## P-3m1 Ag2F (01-11) contact to I4/mmm KrF2 (112)
ML-r2SCAN+rVV10 with HSE06 band edges results
remark: this method failed a lab check
Schottky barrier Φ_n: 0.7 eV

## Ti28Ag14WSe7N8 (space group R3m)
ML-DFT (r2SCAN) results
modulus of rigidity: 58 GPa

## KAsP2O7 (space group C2/c), (24-1)-oriented surface, from the bulk band edges
ML-hybrid DFT (HSE06) results
ionization energy: 8.4 eV

## strontium bismuth sulfide (SrBi2S4) (space group Fddd)
ML-r2SCAN+rVV10 results
conduction-band effective mass: 0.4 m_0

## Ge0.875Sn0.125/Si0.71875Ge0.28125 on Ge(001)
ML-HSE06 + SOC results
remark: this method failed a lab check
band offset CBM(second layer) − CBM(first layer): -0.5 eV

## Er3Si5/H-terminated diamond (100) stack
ML-DFT (r2SCAN) results
interfacial energy γ: 1.5 J m⁻²

## P6/mmm YSi2 (10-10) on a Pa-3 PtAs2 (100) substrate
ML-r2SCAN+rVV10 results
remark: this method failed a lab check
interfacial work of separation: 1.8 J m⁻²

## Rb3Al4BiBAs4P (space group Cmcm), at 300 K
ML-r2SCAN+rVV10 results
lattice thermal conductivity without isotope scattering: 1.8 W m-1 K-1